melt-quenched amorphous germanium-arsenic-tellurium-selenium (30 at.% Ge, 23 at.% As, 23 at.% Te and 24 at.% Se)
functional: ML-r2SCAN+rVV10
remark: a learned potential made the glass
dens.: 4.90 g cm⁻³

melt-quenched amorphous silicon lanthanum yttrium oxide (La/(Si+La+Y) = 0.08, Y/(Si+La+Y) = 0.02)
functional: ML-hybrid DFT (HSE06)
remark: a learned potential made the glass
estimated band gap including tail states: 6.06 eV

PdCa₂S₄ [Pbam], missing S atom
functional: ML-hybrid DFT (HSE06)
remark: further charges may be stable
(+/0) thermodynamic transition level above the valence band edge: 0.61 eV

orthorhombic Sr₂Nb₂O₇(010) contacted by hexagonal YB₂(10-11)
functional: ML-r2SCAN+rVV10 with HSE06 band edges
remark: this method failed a lab check
Ec − EF at the interface: -0.06 eV

Au(110)/ML HfS₂
functional: ML-r2SCAN+rVV10 with HSE06 band edges
remark: this method failed a lab check
Ec − EF at the interface: 0.29 eV

YTeCl [P4/mbm]
functional: ML-hybrid DFT (HSE06)
estimated band-gap energy: 1.22 eV

Fm-3m Pt(111) on Pm-3m ScPd3(111)
functional: ML-r2SCAN+rVV10
remark: this method failed a lab check
interface separation energy: 4.32 J/m^2

amorphous Ge31S42Te27
functional: ML-r2SCAN+D3
remark: a learned potential made the glass
form. energy: -0.14 eV per atom